Machine-learning estimates, not calculations

film of HoTl(100) on Gd2Ti2O7(100) | ML-estimated r2SCAN+rVV10 (remark: this method failed a lab check: work of separation) | work of separation per unit area: 2.47 J m⁻²
film of TeO2(100) on ZnWO4(010) | ML-estimated r2SCAN+rVV10 | work of separation per unit area: 0.41 J m⁻²
film of CrO2(100) on Sr3BiN(110) | ML-estimated r2SCAN+rVV10 (remark: this method failed a lab check: work of separation) | work of separation per unit area: 1.99 J m⁻²
film of Al(110) on Y2S3(10-1) | ML-estimated r2SCAN+rVV10 (remark: this method failed a lab check: work of separation) | work of separation per unit area: 0.65 J m⁻²
film of Mo5Si3(100) on SmRh(100) | ML-estimated r2SCAN+rVV10 | work of separation per unit area: 4.52 J m⁻²
Zn(0001) on SnO2(101) (rutile structure) | ML-estimated r2SCAN+rVV10 (remark: this method failed a lab check: a work of adhesion's change between two substrates) | interface separation energy: 1.35 J m⁻²
film of TiH2(101) on ThN(100) | ML-estimated r2SCAN+rVV10 | work of separation per unit area: 1.56 J m⁻²
film of Cu(110) on LaMg3(111) | ML-estimated r2SCAN+rVV10 | work of separation per unit area: 2.41 J m⁻²
film of TiSe(10-10) on Cu2ZnSnS4(001) | ML-estimated r2SCAN+rVV10 (remark: this method failed a lab check: work of separation) | work of separation per unit area: 0.6 J m⁻²
film of YSb(100) on DyH2(111) | ML-estimated r2SCAN+rVV10 | work of separation per unit area: 1.23 J m⁻²
film of RhTe(10-10) on TiAl3(112) | ML-estimated r2SCAN+rVV10 | work of separation per unit area: 1.81 J m⁻²
Cmcm CaAg(010) on R-3m Sr3P2O8(0001) | ML-estimated r2SCAN+rVV10 (remark: this method failed a lab check: work of separation) | work of separation per unit area: 0.89 J m⁻²
Pm-3m LaSn3(100) on Fm-3m Au(100) | ML-estimated r2SCAN+rVV10 | work of separation per unit area: 2.25 J m⁻²
Pnnm Ti2Se(110) on F-43m NdPdBi(110) | ML-estimated r2SCAN+rVV10 (remark: this method failed a lab check: work of separation) | work of separation per unit area: 2.19 J m⁻²
film of VH2(110) on Mo2C(010) | ML-estimated r2SCAN+rVV10 | work of separation per unit area: 4.08 J m⁻²
film of Au(100) on Ti5Al2C3(0001) | ML-estimated r2SCAN+rVV10 | work of separation per unit area: 4.37 J m⁻²
film of LaSn3(111) on CaF2(111) | ML-estimated r2SCAN+rVV10 (remark: this method failed a lab check: work of separation) | work of separation per unit area: 0.48 J m⁻²
interface between Hf(0001) and LaAlO3(11−20) | ML-estimated r2SCAN+rVV10 (remark: this method failed a lab check: a work of adhesion's change between two substrates) | interface separation energy: 2.3 J m⁻²
film of Ru(0001) on Mo5Si3(100) | ML-estimated r2SCAN+rVV10 | work of separation per unit area: 4.87 J m⁻²
I-42d AgGaS2(101) on Fd-3m ZnGa2O4(100) | ML-estimated r2SCAN+rVV10 | work of separation per unit area: 1.32 J m⁻²
film of Bi2Ru2O7(111) on Cs2PbCl6(111) | ML-estimated r2SCAN+rVV10 (remark: this method failed a lab check: work of separation) | work of separation per unit area: 1.22 J m⁻²
film of VTc(110) on PbF2(110) | ML-estimated r2SCAN+rVV10 (remark: this method failed a lab check: work of separation) | work of separation per unit area: 1.28 J m⁻²
film of AlTi4N3(0001) on AlN(10-10) | ML-estimated r2SCAN+rVV10 (remark: this method failed a lab check: work of separation) | work of separation per unit area: 3.64 J m⁻²
film of NbGa3(112) on YbIn(110) | ML-estimated r2SCAN+rVV10 | work of separation per unit area: 2.16 J m⁻²
film of HfO2(010) [Pbca] on InTaO4(110) | ML-estimated r2SCAN+rVV10 | work of separation per unit area: 1.84 J m⁻²
film of K(100) on cubic C(100) | ML-estimated r2SCAN+rVV10 (remark: this method failed a lab check: work of separation) | work of separation per unit area: 2.49 J m⁻²
film of Ta5B6(010) on MoC(10-10) | ML-estimated r2SCAN+rVV10 | work of separation per unit area: 5.41 J m⁻²
P6/mmm SrPd5(0001) on Pnma YAlO3(110) | ML-estimated r2SCAN+rVV10 (remark: this method failed a lab check: work of separation) | work of separation per unit area: 1.42 J m⁻²
film of NdZn(110) on V2AlC(0001) | ML-estimated r2SCAN+rVV10 | work of separation per unit area: 3.3 J m⁻²
film of Cu(110) on ZrH2(112) | ML-estimated r2SCAN+rVV10 | work of separation per unit area: 2.47 J m⁻²
Pm-3m LaCd(111) on I4/mmm In(110) | ML-estimated r2SCAN+rVV10 | work of separation per unit area: 2.11 J m⁻²
Na(110) on B-ended Ta2B(001) (CuAl2 structure) | ML-estimated r2SCAN+rVV10 (remark: this method has passed no lab check, and failed one on pairs that react) | interface separation energy: 1.49 J m⁻²